Estimated by a model fitted to DFT

| Crystal | Theory | Remark | W$_{sep}$ [J/m2] |
|---|---|---|---|
| film of Im$\bar{3}$m Fe (100) on Fd$\bar{3}$m ZrW$_{2}$ (110) | ML-predicted r2SCAN+rVV10 | - | 4.7 |
| film of Fm$\bar{3}$m NdTe (100) on Cc Cu$_{2}$GeS$_{3}$ (010) | ML-predicted r2SCAN+rVV10 | this method failed a lab check: work of separation | 1.2 |
| Fm-3m NdSe(100) on Pnma CaSc2O4(001) | ML-predicted r2SCAN+rVV10 | this method failed a lab check: work of separation | 1.1 |
| film of P$\bar{3}$m1 Ti$_{2}$O (10$\bar{1}$0) on Ibam SiSe$_{2}$ (010) | ML-predicted r2SCAN+rVV10 | this method failed a lab check: work of separation | 2.8 |
| film of P6$_{3}$/mmc Ti$_{3}$SiC$_{2}$ (0001) on Fm$\bar{3}$m LaSe (100) | ML-predicted r2SCAN+rVV10 | - | 2 |
| I-42m V3S(110) on P4/mbm Nb3Si2(100) | ML-predicted r2SCAN+rVV10 | - | 3.6 |
| Fm-3m Li2O(111) on P-3m1 MgI2(0001) | ML-predicted r2SCAN+rVV10 | - | 0.2 |
| film of Pm$\bar{3}$m TmAu (110) on P4/nmm SnO (001) | ML-predicted r2SCAN+rVV10 | this method failed a lab check: work of separation | 1.2 |
| film of Pm$\bar{3}$m TmAu (110) on R$\bar{3}$m KDyS$_{2}$ (0001) | ML-predicted r2SCAN+rVV10 | this method failed a lab check: work of separation | 0.3 |
| P6/mmm HfB2(10-11) on Pa-3 MgSe2(100) | ML-predicted r2SCAN+rVV10 | this method failed a lab check: work of separation | 2.2 |
| film of P4/mmm Sr$_{2}$Nb$_{5}$O$_{9}$ (001) on Fd$\bar{3}$m CoAl$_{2}$O$_{4}$ (100) | ML-predicted r2SCAN+rVV10 | this method failed a lab check: work of separation | 2.5 |
| film of Im$\bar{3}$m V (110) on Im$\bar{3}$m W (111) | ML-predicted r2SCAN+rVV10 | - | 5.4 |